Machine-learning estimates, not calculations

| compound | symmetry | system | theory | remark | result |
|---|---|---|---|---|---|
| Si-I | - | nickel interstitial neighboring a vanadium interstitial | estimated hybrid DFT (HSE06) | - | pair binding energy ((Ni_i-vanadium_i)^0 formed from Ni_i^0 + vanadium_i^0, energy cost of separating the pair) 0.42 eV |
| AlAs | F-43m | vacancy-mediated Ga diffusion, zinc-blende, on Al's site, paired with a vacancy of Al, charge -3 | ML-predicted r2SCAN | - | migration barrier 1.95 eV |
| HfSiO4 | I41/amd | Ta migration by the interstitial mechanism, zircon-type, charge +4 | ML-predicted r2SCAN | - | migration barrier 0.92 eV |
| monoclinic HfO2 | - | one Te atom in place of a host O atom paired with Ti substituting for Hf at nearest-neighbour distance | ML-predicted HSE06 | - | binding energy in the neutral charge state 1.09 eV |
| zinc-blende GaAs | F-43m | Cu at an interstitial site immediately neighbouring S on the As sublattice | ML-estimated HSE06 | - | binding energy (attraction positive) for S_As(+1) + Cu_i(+1) → S_As–Cu_i(+2) -0.3 eV |
| MgO | Fm-3m | Ga_Mg-Li_i pair | surrogate HSE06 | shallow levels aren't counted | (+2/0) level measured from the valence band maximum 5.11 eV |
| wurtzite AlN | P63mc | complex of an In_Al substitution and the Al vacancy | ML-HSE06 | - | Fermi-level-dependent binding energy at mid-gap 0.16 eV |
| zinc-blende ZnS | - | I_S-V_S complex | estimated HSE06 | - | binding energy for all-neutral constituents 1.17 eV |
| zinc-blende GaP | F-43m | complex of As on the Ga site and a Ti_Ga substitution | surrogate HSE06 | - | charge-neutral pair binding energy 0.23 eV |
| bixbyite In2O3 | - | substitutional Mo on the In sublattice paired with a H atom at an interstitial site | estimated HSE06 | - | binding energy with pair and constituents neutral -0.28 eV |
| zinc-blende InP | - | P at a site normally held by In directly beside a single Hf atom replacing In | surrogate HSE06 | shallow levels aren't counted | ε(+3/+2) above the valence band maximum 0.61 eV |
| ceria (CeO2) | - | C_O substitution beside boron replacing a cerium atom | ML-HSE06 | shallow levels aren't counted | position of the +3/+1 level above the VBM 2.53 eV |